Approximate values from a learned model for real and hypothetical materials (not simulated directly).

Crystal; Symmetry; System; Functional; Result
MgGd4O9; P2/c, No. 13; -; ML-r²SCAN+rVV10; isotropic average of the lattice thermal conductivity tensor at room temperature without isotopic disorder (phonon Boltzmann equation, r2SCAN meta-GGA) 4.6 W m-1 K-1
Sr2Ni4MoP4O20; P-1, No. 2; T = 300 K; ML-r²SCAN+U; lattice thermal conductivity κ_pure of isotopically pure material 2.00 W m-1 K-1
AgGa5S8; P-42m, No. 111; T = 300 K; ML-r²SCAN+rVV10; lattice thermal conductivity κ_pure of isotopically pure material 3.9 W m-1 K-1
holmium oxysulfide (Ho2O2S); P-3m1, No. 164; temperature: 300; ML-DFT-r2SCAN; isotropic average of the lattice thermal conductivity tensor at room temperature without isotopic disorder (phonon Boltzmann equation, r2SCAN meta-GGA) 17.2 W m-1 K-1
ordered HfZnSe2.5S1.5; P63mc, No. 186; temperature: 300; ML-r²SCAN+rVV10; isotropic average of the lattice thermal conductivity tensor at room temperature without isotopic disorder (phonon Boltzmann equation, r2SCAN meta-GGA) 2.64 W m-1 K-1
Au8GeS6; Pna21; at 300 K; ML-r²SCAN+rVV10; lattice thermal conductivity κ_pure of isotopically pure material 0.68 W m-1 K-1
ordered VOBr0.5Cl0.5; Pmm2, No. 25; T = 300 K; ML-r²SCAN+U; lattice thermal conductivity κ_pure of isotopically pure material 10.6 W m-1 K-1
AgRh(InO4)2; C2/m, No. 12; -; ML-DFT-r2SCAN; isotropic average of the lattice thermal conductivity tensor at room temperature without isotopic disorder (phonon Boltzmann equation, r2SCAN meta-GGA) 10.2 W m-1 K-1
Rb3Bi2V3O12; Cm, No. 8; temperature: 300; ML-DFT-r2SCAN; isotropic average of the lattice thermal conductivity tensor at room temperature without isotopic disorder (phonon Boltzmann equation, r2SCAN meta-GGA) 0.73 W m-1 K-1
K2ZnPtS4; C2/c, No. 15; temperature: 300; ML-DFT-r2SCAN; isotropic average of the lattice thermal conductivity tensor at room temperature without isotopic disorder (phonon Boltzmann equation, r2SCAN meta-GGA) 1.13 W m-1 K-1
ordered Zn0.75Hg0.25Te; I-42m, No. 121; temperature: 300; ML-DFT-r2SCAN; isotropic average of the lattice thermal conductivity tensor at room temperature without isotopic disorder (phonon Boltzmann equation, r2SCAN meta-GGA) 3.01 W m-1 K-1
La3Lu2Tl3S2O16; P21; at 300 K; ML-DFT-r2SCAN; lattice thermal conductivity κ_pure of isotopically pure material 0.69 W m-1 K-1
ScInO3; C2/m; -; ML-DFT-r2SCAN; isotropic average of the lattice thermal conductivity tensor at room temperature without isotopic disorder (phonon Boltzmann equation, r2SCAN meta-GGA) 16.3 W m-1 K-1
BaNiAs2O7; P-1, No. 2; T = 300 K; ML-r²SCAN+U; lattice thermal conductivity κ_pure of isotopically pure material 1.99 W m-1 K-1
BaCaZnP2; Cmc21; -; ML-r²SCAN+rVV10; isotropic average of the lattice thermal conductivity tensor at room temperature without isotopic disorder (phonon Boltzmann equation, r2SCAN meta-GGA) 2.64 W m-1 K-1
Be5VTe4Se3; P-1, No. 2; -; ML-r²SCAN+rVV10; isotropic average of the lattice thermal conductivity tensor at room temperature without isotopic disorder (phonon Boltzmann equation, r2SCAN meta-GGA) 11.9 W m-1 K-1